Within ML-r²SCAN and r²SCAN+rVV10, AlGa2Sb3 in I-4m2 is found to have a static εr of 14.3.

SbAsO4 in C2 was studied in ML-r²SCAN+U and HSE06, where its static εr equals 14.8.

Within ML-r²SCAN and r²SCAN+rVV10, ZnSr3Se4 in P-43m is found to have a static εr of 7.7.

Within ML-r²SCAN and r²SCAN+rVV10, Sn6MnAs4Se13 in C2/m is found to have a static εr of 102.

Within ML-r2SCAN meta-GGA, ZrCu2S3 in I-4 is found to have a static εr of 11.9.

Within ML-r2SCAN meta-GGA, Ga2BaO4 in Pnma is found to have a static εr of 17.4.

Cu3ZnTl2Li9Te8 in C2/c was studied in ML-r²SCAN and r²SCAN+rVV10, where its static εr equals 22.6.

ordered Hg0.2Cd0.8Se in P3m1 was studied in ML-r²SCAN+rVV10, with PBEsol+U's ε∞, where its static εr equals 12.9.

Within ML-r2SCAN meta-GGA, Nb2HfZnO8 in C2/c is found to have a static εr of 25.6.

Mn2PdSiS4 in Cm was studied in ML-r²SCAN+U and HSE06, where its static εr equals 10.3.

Within ML-r²SCAN and r²SCAN+rVV10, Cs2Se2 in P63/mmc is found to have a static εr of 6.16.

MgTe2O5 in Pbcn was studied in ML-r²SCAN+U, with HSE06's ε∞, where its static εr equals 13.8.

TlAu3O6 in C2/m was studied in ML-r2SCAN meta-GGA, where its static εr equals 11.0.

Al2Cs3H9 in P63/mmc was studied in ML-r2SCAN meta-GGA, where its static εr equals 6.9.

Within ML-r²SCAN, with HSE06's ε∞, LaHf3BWO12 in P21 is found to have a static εr of 20.3.

K2Ge3As3 in Pnnm was studied in ML-r²SCAN and r²SCAN+rVV10, where its static εr equals 10.8.